Properties predicted by machine learning for materials that may not exist (not first-principles results).

When PbCuCrS3 (space group Pnma) is calculated with ML-r2SCAN+rVV10, the electron mass (along c) is 2.21 m_e.